Task: estimate the ML-HSE06 result for SbGe2Te3 (space group P3m1).
Answer: predicted electronic band gap 0.0 eV

Q: What does ML-r²SCAN with HSE06 band edges give for the interface between ZrB₁₂ and 3C-SiC(001) (remark: this method failed a lab check)?
A: The Schottky barrier Φ_n is 0.5 eV.